Rough figures, taken from calculations and perturbed at random

m-HfO2, single O interstitial immediately neighbouring the Sn_Hf substitutional defect
functional: approximate HSE06
thermodynamic +2/+1 level above the valence band: 1.09 eV